- tetragonal CuInGeSe4 (I-4), Y incorporated on the Ge sublattice, in the growth regime where the defect forms most readily: ML-r²SCAN+rVV10 with HSE06 band edges (remark: further charges may be stable) defect formation energy at mid-gap 1.9 eV
- tetragonal CuGaSi2P4 (I-4), H interstitial: an ML model of the study of a defect (r²SCAN, against HSE06's band edges) (remark: further charges may be stable) mid-gap defect formation energy in the most favourable chemical-potential limit 1.8 eV
- trigonal Ga5Al(BO3)6 (P-3), Ga-on-B antisite defect, in the growth regime where the defect forms most readily: ML-r²SCAN with HSE06 band edges (remark: further charges may be stable) defect formation energy at mid-gap 1.6 eV
- monoclinic Sr2SiO4 (distrontium silicate) (P21/c), Cl incorporated on the O sublattice, in the growth regime where the defect forms most readily: ML-r²SCAN with HSE06 band edges (remark: further charges may be stable) defect formation energy at mid-gap 1.7 eV
- tetragonal CdGeAs2 (cadmium germanium diarsenide) (I-42d), Ga incorporated on the Ge sublattice, in the growth regime where the defect forms most readily: ML-r²SCAN+rVV10 with HSE06 band edges (remark: further charges may be stable) defect formation energy at mid-gap 0.2 eV
- rhombohedral magnesium cadmium selenide MgCdSe2 (R3m), Cd-on-Mg antisite defect, in the growth regime where the defect forms most readily: ML-r²SCAN+rVV10 with HSE06 band edges (remark: further charges may be stable) defect formation energy at mid-gap 0.0 eV
- hexagonal tungsten molybdenum selenide WMoSe4 (P-6m2), Pm incorporated on the Mo sublattice, in the growth regime where the defect forms most readily: ML-r²SCAN+rVV10 with HSE06 band edges (remark: further charges may be stable) defect formation energy at mid-gap 3.9 eV
- monoclinic BaP2O6 (barium metaphosphate) (C2/c), P vacancy, in the growth regime where the defect forms most readily: ML-r²SCAN with HSE06 band edges (remark: further charges may be stable) defect formation energy at mid-gap 4.2 eV
- tetragonal calcium cadmium zinc sulfide Ca2CdZnS4 (I-42m), Cd-on-Zn antisite defect, in the growth regime where the defect forms most readily: ML-r²SCAN with HSE06 band edges (remark: further charges may be stable) defect formation energy at mid-gap -0.1 eV
- orthorhombic rubidium lutetium fluoride RbLuF4 (Cmcm), F vacancy, in the growth regime where the defect forms most readily: ML-r²SCAN with HSE06 band edges (remark: further charges may be stable) defect formation energy at mid-gap -1.4 eV
- monoclinic Zn2Ge2AsP3 (C2), Ge-on-Zn antisite defect, in the growth regime where the defect forms most readily: ML-r²SCAN with HSE06 band edges (remark: further charges may be stable) defect formation energy at mid-gap 1.5 eV
- SiC (F-43m), interstitial H: an ML model of the study of a defect (r²SCAN, against HSE06's band edges) (remark: further charges may be stable) mid-gap defect formation energy in the most favourable chemical-potential limit 2.4 eV